Crystal	Space group	Case	Method	Remark	Result
LiAlTe2	I-42d	Mg on Li's site	ML-r2SCAN+rVV10 with HSE06 band edges	further charges may be stable	(0/+) CTL above the VBM 2.77 eV
CrGa2In2	Ibam	-	ML-r²SCAN	-	Drude plasma energy ħΩ_p 2.87 eV
NiCo3Cr8S16	R3m	Ni self-interstitial (Ni_i)	ML-HSE	further charges may be stable	(0/+) CTL above the VBM 0.96 eV
Tl(0001) on HfO2(001) (baddeleyite structure)	-	-	ML-r2SCAN+rVV10 with HSE06 band edges	-	Schottky barrier height for electrons 1.36 eV
Ni(VO)2(PO4)2	P21/c	-	ML-r2SCAN+U	without LO-TO splitting	highest phonon wavenumber at q = 0 (without LO–TO splitting) 1166 1/cm
Co2Sn3(AsO4)3	C2/c	-	ML-r²SCAN	-	E_form -1.38 eV per atom
Mg	P63/mmc	dilute Pt solute	ML-r²SCAN	-	ΔH_sol (elemental solute reference) -1.73 eV
BeCu/AlGaN2(10-10)	-	-	ML-r²SCAN	-	specific interfacial energy 0.65 J m⁻²
LaSc3(BO3)4	P-1	-	ML-HSE	-	estimated energy gap 6.38 eV
SrCa3N2Br2	Pm	N vacancy	an ML model of the study of a defect (r2SCAN, against HSE06's band edges)	further charges may be stable	ΔEf of the defect at midgap under optimal growth conditions for its formation 0.38 eV
amorphous W–Si–O (36 at.% W, 52 at.% Si and 12 at.% O, ρ = 2.595 g/cm³)	-	-	ML-r2SCAN+rVV10	a learned potential made the glass	Young's modulus (Y) 187 GPa
KLaTe2(10-14) (R-3m) on top of bismuth oxyiodide (001) (P4/nmm)	-	-	ML-r2SCAN+rVV10 with HSE06 band edges	-	valence-band edge of KLaTe2 above that of BiOI 2.11 eV
amorphous Zr80P11Ge9 oxide	-	-	ML-r2SCAN with HSE06's shift	a learned potential made the glass; this method failed a lab check	estimated optical band gap (Tauc) 5.21 eV
Fm-3m AgBr(100) on Pm-3m CsAu(110)	-	-	ML-r2SCAN+rVV10 with HSE06 band edges	-	valence-band edge of AgBr above that of CsAu -0.95 eV
MnCuZn (11-20) surface	P6_3/mmc	-	ML-r²SCAN	-	specific surface energy 1.56 J m⁻²
rhenium diboride/germanium(001)	-	-	ML-r2SCAN with HSE06 band edges	this method failed a lab check	Schottky barrier height for electrons 0.56 eV